Estimates from a network trained on simulations for known or invented materials (not first-principles results).

[ML-DFT (r2SCAN)] Ba6P6H20Se2O37 (space group Imma): longitudinal sound speed = 4.31 km/s
[ML-r2SCAN+rVV10] MnTe2 (space group P-3m1): longitudinal sound speed = 2.88 km/s
[ML-DFT (r2SCAN)] Ru2V3Ge4 (space group C2/m): longitudinal sound speed = 5.69 km/s
[ML-r2SCAN+rVV10] PaCsH2Cl8 (space group P-1): longitudinal sound speed = 2.34 km/s
[ML-DFT (r2SCAN)] MoW5Ni6 (space group Immm): longitudinal sound speed = 5.48 km/s
[ML-DFT (r2SCAN)] Al11MgLuO19 (space group P6_3mc): longitudinal sound speed = 9.01 km/s
[ML-DFT (r2SCAN)] Ga4RuMg5 (space group P4/mmm): longitudinal sound speed = 4.60 km/s
[ML-DFT (r2SCAN)] Sr12Ga14Ge2Pt5 (space group R-3m): longitudinal sound speed = 3.78 km/s
[ML-DFT (r2SCAN)] Co3ZrSc2 (space group Cmmm): longitudinal sound speed = 5.78 km/s
[ML-DFT (r2SCAN)] Ni6Tm4La2Se3S6 (space group C2/m): longitudinal sound speed = 4.60 km/s
[ML-DFT (r2SCAN)] Au6SnZn12Sc3 (space group Pm-3m): longitudinal sound speed = 3.90 km/s
[ML-DFT (r2SCAN)] FeSr4Ba2H14 (space group P-3m1): longitudinal sound speed = 4.55 km/s